ML estimates for known or invented materials

Eu₇Er₈NbTe₁₆ (europium erbium niobium telluride) in R3̄m, #166 was studied in ML-r²SCAN+rVV10, where its modulus of rigidity equals 31.2 GPa.
Within ML-r²SCAN, the Zr-Mo-Rh compound Zr₃MoRh₂ in P3̄m1, #164 is found to have a modulus of rigidity of 67 GPa.